Estimates for ideal, clean interfaces

At the ML-predicted r2SCAN+rVV10 level, a Ta2AlC(0001)/RbDyS2(0001) stack (remark: this method failed a lab check: work of separation) shows an interface separation energy of 0.39 J/m^2.
According to ML-predicted r2SCAN+rVV10, Pm-3m VIr3(111) on P6/mmm SrPd5(0001) has an interface separation energy of 4.39 J/m^2.
According to ML-predicted r2SCAN+rVV10, a cobalt(II) fluoride (100)/gallium phosphide (110) stack has an interface separation energy of 0.71 J/m^2.
At the ML-predicted r2SCAN+rVV10 level, a CaMg2As2(0001)/Bi2GeTe4(0001) stack shows an interface separation energy of 0.51 J/m^2.
At the ML-predicted r2SCAN+rVV10 level, a RbNdSe2(0001)/barium fluoride (110) stack shows an interface separation energy of 0.3 J/m^2.
At the ML-predicted r2SCAN+rVV10 level, Fm-3m Rb2PbCl6(110) on P42/mnm RuIn3(101) shows an interface separation energy of 1.4 J/m^2.
According to ML-predicted r2SCAN+rVV10, a Zr2InN(0001)/Zr3AlN(001) stack has an interface separation energy of 3.52 J/m^2.
At the ML-predicted r2SCAN+rVV10 level, a niobium tetratelluride (110)/cadmium metaarsenate (10-11) stack (remark: this method failed a lab check: work of separation) shows an interface separation energy of 0.35 J/m^2.
At the ML-predicted r2SCAN+rVV10 level, P63/mmc PtSb(10-10) on Fm-3m Na2S(111) (remark: this method failed a lab check: work of separation) shows an interface separation energy of 0.43 J/m^2.
According to ML-predicted r2SCAN+rVV10, a Co2FeAl(110)/lead telluride (110) stack (remark: this method failed a lab check: work of separation) has an interface separation energy of 1.45 J/m^2.
According to ML-predicted r2SCAN+rVV10, P63/mmc Ru(10-10) on P6/mmm NdGa2(10-11) has an interface separation energy of 4.02 J/m^2.
At the ML-predicted r2SCAN+rVV10 level, a nickel(110)/TmTl(111) stack shows an interface separation energy of 3.31 J/m^2.
According to ML-predicted r2SCAN+rVV10, P63/mmc ScTe(10-13) on Fm-3m Pd(110) has an interface separation energy of 3.87 J/m^2.
According to ML-predicted r2SCAN+rVV10, a cubic lanthanum(100)/tantalum oxynitride (100) stack (remark: this method failed a lab check: work of separation) has an interface separation energy of 2.62 J/m^2.
At the ML-predicted r2SCAN+rVV10 level, a titanium(III) oxide (0001)/palladium diarsenide (111) stack shows an interface separation energy of 2.24 J/m^2.
At the ML-predicted r2SCAN+rVV10 level, an YAg(111)/zirconium diselenide (0001) stack (remark: this method failed a lab check: work of separation) shows an interface separation energy of 1.73 J/m^2.
According to ML-predicted r2SCAN+rVV10, a LiPd(10-10)/ceria(111) stack (remark: this method failed a lab check: work of separation) has an interface separation energy of 1.5 J/m^2.
At the ML-predicted r2SCAN+rVV10 level, a potassium iodide (110)/TiPtGe(110) stack shows an interface separation energy of 0.77 J/m^2.
According to ML-predicted r2SCAN+rVV10, a cuprous ferrite (01-12)/NaRhO2(10-14) stack has an interface separation energy of 2.36 J/m^2.
According to ML-predicted r2SCAN+rVV10, Fm-3m Ag(100) on I41/amd Mg2NF(001) (remark: this method failed a lab check: work of separation) has an interface separation energy of 1.22 J/m^2.
At the ML-predicted r2SCAN+rVV10 level, a ZrRh3(111)/dititanium oxide (01-11) stack shows an interface separation energy of 4 J/m^2.
According to ML-predicted r2SCAN+rVV10, an yttrium monosilicide (001)/cobalt disilicide (110) stack has an interface separation energy of 2.61 J/m^2.
According to ML-predicted r2SCAN+rVV10, the interface between ruthenium(0001) and sodium fluoride (001) (rock salt structure) (remark: this method failed a lab check: a work of adhesion's change between two substrates) has a work of interfacial separation per unit area of 0.46 J/m^2.
At the ML-predicted r2SCAN+rVV10 level, a silica(001) [I-42d]/osmium diphosphide (010) stack shows an interface separation energy of 1.67 J/m^2.
At the ML-predicted r2SCAN+rVV10 level, a lithium(110)/beryllium(0001) stack shows an interface separation energy of 2.05 J/m^2.
According to ML-predicted r2SCAN+rVV10, a BaAg5(11-21)/niobium(110) stack has an interface separation energy of 2.34 J/m^2.
According to ML-predicted r2SCAN+rVV10, the interface between CuPd(110) and N-terminated tantalum nitride (0001) (tungsten carbide structure) (remark: this method has passed no lab check, and failed one on pairs that react) has a work of interfacial separation per unit area of 2.56 J/m^2.
At the ML-predicted r2SCAN+rVV10 level, Fm-3m Al(100) on I4/mmm ZrH2(101) shows an interface separation energy of 2.12 J/m^2.
According to ML-predicted r2SCAN+rVV10, a copper(110)/Ag3AsSe3(11-20) stack (remark: this method failed a lab check: work of separation) has an interface separation energy of 1.84 J/m^2.
At the ML-predicted r2SCAN+rVV10 level, a Ni3Sn4(100)/Nb5B6(010) stack shows an interface separation energy of 4.17 J/m^2.
According to ML-predicted r2SCAN+rVV10, a bismuth ruthenate (111)/SrSn2As2(0001) stack has an interface separation energy of 1.01 J/m^2.
According to ML-predicted r2SCAN+rVV10, Pnma NiGe(001) on Fd-3m LaRh2(100) has an interface separation energy of 3.5 J/m^2.